1. Se9H4CoCl2O4 (P21/c): ML-r2SCAN+rVV10 CBM effective mass 5 m0
2. LiPuTlB2S2Br8 (P-1, no. 2): ML-r2SCAN+rVV10 CBM effective mass 25 m0
3. BaHf2SnS6 (P21/m, no. 11): ML-r2SCAN+rVV10 CBM effective mass 0.6 m0
4. LiTl3Se2 (C2/m): ML-r2SCAN+rVV10 CBM effective mass 0.4 m0
5. K4Mg2SiPd4O14 (Imm2, no. 44): ML-r2SCAN CBM effective mass 2.3 m0
6. Nd3YO6 (Pmna, no. 53): ML-HSE06 with spin-orbit coupling where it matters, over all directions CBM effective mass 0.7 m0
7. Ac3SbO7 (R-3, no. 148): ML-r2SCAN+rVV10 CBM effective mass 0.5 m0
8. ZrSc4TiS10 (P321, no. 150): ML-r2SCAN CBM effective mass 1.6 m0
9. KPaWO6 (P4mm, no. 99): ML-r2SCAN CBM effective mass 3 m0
10. Fr3SnO4 (I4/mmm, no. 139): ML-r2SCAN CBM effective mass 2.3 m0
11. Be2Zn2AsPI2 (P21/c, no. 14): ML-r2SCAN+rVV10 CBM effective mass 0.4 m0
12. CdBeS2 (P41212, no. 92): ML-r2SCAN+rVV10 CBM effective mass 0.3 m0
13. LaB3H12 (Ibam): ML-r2SCAN CBM effective mass 2.6 m0
14. Fe7Ge3S13 (Cc, no. 9): ML-r2SCAN+rVV10 CBM effective mass 6 m0
15. Co3V2O8 (Cmc21, no. 36): ML-r2SCAN+U CBM effective mass 7 m0
16. Bi2Se2IH (P3m1, no. 156): ML-r2SCAN+rVV10 CBM effective mass 0.26 m0
17. Ba2ScTaS6 (P2, no. 3): ML-r2SCAN+rVV10 CBM effective mass 0.3 m0
18. Ba3Fe2TeO9 (P-3c1): ML-r2SCAN+U CBM effective mass 5 m0
19. PtBr2I2 (Cmmm): ML-r2SCAN+rVV10 CBM effective mass 0.5 m0
20. NaYUTe4 (Imma): ML-r2SCAN+rVV10 CBM effective mass 4 m0
21. Rb3YLa2Te6 (C2/m, no. 12): ML-r2SCAN+rVV10 CBM effective mass 0.6 m0
22. CsKGeTeS2 (C2/m, no. 12): ML-r2SCAN+rVV10, without spin-orbit coupling, over all directions CBM effective mass 1.0 m0
23. SrCrF6 (R-3, no. 148): ML-r2SCAN+U+rVV10 CBM effective mass 16 m0
24. LiCu(SeO4)(OH) (P21/m, no. 11): ML-r2SCAN CBM effective mass 12 m0
25. Dy3InS6 (Pnnm, no. 58): ML-r2SCAN CBM effective mass 0.6 m0
26. CuGeSiO5 (P21/c, no. 14): ML-r2SCAN+U CBM effective mass 22 m0
27. Bi3PS3 (P21/m, no. 11): ML-r2SCAN+rVV10 CBM effective mass 0.21 m0
28. Mn9Y3Co4O24 (P1, no. 1): ML-r2SCAN+U CBM effective mass 1.8 m0
29. FrAcMnSe3 (Cmcm): ML-r2SCAN CBM effective mass 1.7 m0
30. NiAl32Sb32 (R3, no. 146): ML-HSE06 with spin-orbit coupling where it matters, over all directions CBM effective mass 0.7 m0
31. ScGa3SiO8 (C2/m): ML-r2SCAN CBM effective mass 0.4 m0
32. SrNiRu2O8 (C2/m): ML-r2SCAN+U CBM effective mass 5 m0